These calculated values have been blurred a little, so none is exact

approximate HSE06 hybrid DFT run on 2H-Se2W, N on the Se site neighboring Nb on the W site finished: charge-state transition level (0/-1) under the CBM = 1.38 eV
approximate HSE06 hybrid DFT run on AsGa, Cu on the Ga site neighboring a Ga-on-As antisite (remark: Cu_Ga–Ga_As can rearrange into a lower defect) finished: charge-state transition level (-1/-2) referenced to the VBM = 0.41 eV
approximate HSE06 hybrid DFT run on quartz (O2Si) (space group #154), S on the O site neighboring S on the O site (remark: S_O(+2) may not be converged; the host may rearrange around S_O(+2)) finished: association energy (positive = bound) for Fermi energy at the valence band edge = 0.47 eV
approximate r2SCAN meta-GGA run on hexagonal BN (space group #194), Au_{i} diffusion, q = +1 finished: migration energy for two-dimensional diffusion in the (0 0 1) plane = 0.12 eV
approximate HSE06 hybrid DFT run on TiO2 (space group I41/amd), H migration by the interstitial mechanism, anatase, charge +1 finished: migration energy for two-dimensional diffusion in the (0 0 1) plane = 0.52 eV
approximate HSE06 hybrid DFT run on cubic diamond (C), substitutional P dopant neighboring a substitutional P dopant (remark: P_C–P_C(0) has rearranged away from the named sites; the host may rearrange around P_C–P_C(0)) finished: charge-state transition level (+2/0) referenced to the VBM = 2.56 eV
approximate HSE06 hybrid DFT run on monoclinic HfO2 (space group #14), La on the Hf site neighboring a vacancy on the O sublattice finished: charge-state transition level (+1/0) referenced to the VBM = 3.75 eV
approximate HSE06 hybrid DFT run on zinc-blende Si0.5Ge0.5, P on the Ge site neighboring an interstitial F atom, an ordered alloy (remark: P_Ge–F_i(+2) can rearrange into a lower defect; at or just beyond a band edge in HSE06) finished: charge-state transition level (+2/0) referenced to the VBM = 0.23 eV